These calculated values have been blurred a little, so none is exact

Task: estimate the approximate HSE result for Cl on O's site next to Fe on Ga's site in beta-Ga2O3 [C2/m].
Answer: binding energy (positive if they attract) (between neutral defects) 0.56 eV

Q: What does approximate HSE give for a nearest-neighbor Mg_B–B_N pair in h-BN [P6₃/mmc]?
A: The binding energy (positive if they attract) (between neutral defects) is 3.37 eV.

Task: estimate the approximate HSE result for a nearest-neighbor C_N–C_N pair in wurtzite AlN [P6₃mc].
Answer: binding energy (positive if they attract) (between neutral defects) 0.56 eV

Q: What does approximate HSE give for a nearest-neighbor W_Hf–La_Hf pair in ZrHfO₄ [Pc] (modeled as an ordered alloy)?
A: The binding energy (positive if they attract) (La_Hf(-1) + W_Hf(0) → La_Hf–W_Hf(-1)) is 0.31 eV.

Task: estimate the approximate HSE result for a nearest-neighbor Ti_Zr–N_O pair in monoclinic ZrO₂ [P2₁/c].
Answer: binding energy (positive if they attract) (N_O(+2) + Ti_Zr(0) → N_O–Ti_Zr(+2)) 0.75 eV

Task: estimate the approximate HSE result for a nearest-neighbor Si_Hf–F_O pair in ferroelectric orthorhombic HfO₂ (remark: some electrons of F_O–Si_Hf(-5) may be the host's own; F_O–Si_Hf(-5) may not be converged; the host may rearrange around F_O–Si_Hf(-5)).
Answer: binding energy (positive if they attract) (Fermi level at the conduction band's bottom) 1.96 eV

Task: estimate the approximate HSE result for a nearest-neighbor Cuᵢ–S_O pair in alpha-quartz SiO₂.
Answer: binding energy (positive if they attract) (S_O(0) + Cu_i(+1) → S_O–Cu_i(+1)) 0.37 eV

Q: What does approximate HSE give for a nearest-neighbor Vac_Y–Zr_Y pair in C-type Y₂O₃?
A: The binding energy (positive if they attract) (Zr_Y(+1) + v_Y(-3) → Zr_Y–v_Y(-2)) is 1.03 eV.

Task: estimate the approximate HSE result for a nearest-neighbor Sc_Si–Cl_C pair in 4H-SiC [P6₃mc].
Answer: binding energy (positive if they attract) (Cl_C(+1) + Sc_Si(-1) → Cl_C–Sc_Si(0)) 0.85 eV

Q: What does approximate HSE give for Sn on Si's site next to Sn on Si's site in diamond cubic Si [Fd-3m]?
A: The binding energy (positive if they attract) (Fermi level at mid-gap) is -0.15 eV.

Q: What does approximate HSE give for Cl on O's site next to Ga on Zn's site in wurtzite ZnO [P63mc]?
A: The binding energy (positive if they attract) (Cl_O(+1) + Ga_Zn(+1) → Cl_O–Ga_Zn(+2)) is -0.68 eV.

Q: What does approximate HSE give for a nearest-neighbor Sn_C–S_C pair in cubic diamond (C) (remark: S_C–Sn_C(-2) has rearranged away from the named sites; the host may rearrange around S_C–Sn_C(-2); S_C–Sn_C(-2) may not be converged)?
A: The binding energy (positive if they attract) (Fermi level at the conduction band's bottom) is 1.67 eV.

Task: estimate the approximate HSE result for a nearest-neighbor Vac_Al–C_Al pair in alpha-Al₂O₃ (remark: v_Al can rearrange into a lower defect).
Answer: binding energy (positive if they attract) (between neutral defects) 5.21 eV

Task: estimate the approximate HSE result for a nearest-neighbor Vac_Ge–Sn_Ge pair in zinc-blende SiGe [F-43m] (modeled as an ordered alloy) (remark: Sn_Ge–v_Ge(-2) can rearrange into a lower defect; Sn_Ge(0) can rearrange into a lower defect; v_Ge(-2) can rearrange into a lower defect).
Answer: binding energy (positive if they attract) (Sn_Ge(0) + v_Ge(-2) → Sn_Ge–v_Ge(-2)) 0.54 eV

Q: What does approximate HSE give for a nearest-neighbor Vac_O–Li_Be pair in wurtzite BeO [P6₃mc] (remark: Li_Be–v_O(-3) is lower with its parts further apart)?
A: The binding energy (positive if they attract) (Li_Be(-1) + v_O(-2) → Li_Be–v_O(-3)) is -0.95 eV.

Q: What does approximate HSE give for a nearest-neighbor Y_La–N_O pair in hexagonal La₂O₃ [P-3m1] (remark: the host may rearrange around N_O–Y_La(+5); N_O–Y_La(+5) may not be converged; the host may rearrange around N_O(+7); N_O(+7) may not be converged)?
A: The binding energy (positive if they attract) (Fermi level at the host's own trapped hole's level) is 0.08 eV.

Q: What does approximate HSE give for P on Si's site next to a vacancy of O in ZrSiO4 [I41/amd]?
A: The binding energy (positive if they attract) (P_Si(-1) + v_O(0) → P_Si–v_O(-1)) is 0.95 eV.

Task: estimate the approximate HSE result for a nearest-neighbor Mn_Ga–F_N pair in wurtzite GaN [P6₃mc].
Answer: binding energy (positive if they attract) (F_N(+2) + Mn_Ga(0) → F_N–Mn_Ga(+2)) 0.87 eV

Task: estimate the approximate HSE result for Ga on Zn's site next to a vacancy of O in InGaZnO4 [P2/m] (an ordered alloy).
Answer: binding energy (positive if they attract) (Fermi level at the valence band's top) -0.8 eV

Q: What does approximate HSE give for a nearest-neighbor Vac_Ge–Sb_Ge pair in argutite (GeO₂) (remark: the host may rearrange around Sb_Ge–v_Ge(+1); v_Ge(0) can rearrange into a lower defect; the host may rearrange around v_Ge(0); v_Ge can rearrange into a lower defect)?
A: The binding energy (positive if they attract) (Sb_Ge(+1) + v_Ge(0) → Sb_Ge–v_Ge(+1)) is 0.89 eV.

Q: What does approximate HSE give for a nearest-neighbor Vac_O–B_Si pair in zircon-type HfSiO₄?
A: The binding energy (positive if they attract) (B_Si(-1) + v_O(+1) → B_Si–v_O(0)) is 2.28 eV.

Q: What does approximate HSE give for Hf on In's site next to Mo on In's site in bixbyite In2O3 [Ia-3]?
A: The binding energy (positive if they attract) (Hf_In(+1) + Mo_In(+1) → Hf_In–Mo_In(+2)) is -0.25 eV.

Q: What does approximate HSE give for a nearest-neighbor Hᵢ–B_Mg pair in rock-salt MgO?
A: The binding energy (positive if they attract) (between neutral defects) is 5.71 eV.

Task: estimate the approximate HSE result for a nearest-neighbor Te_As–As_Ga pair in zinc-blende GaAs [F-43m].
Answer: binding energy (positive if they attract) (As_Ga(0) + Te_As(+1) + e⁻ → As_Ga–Te_As(0)) 0.9 eV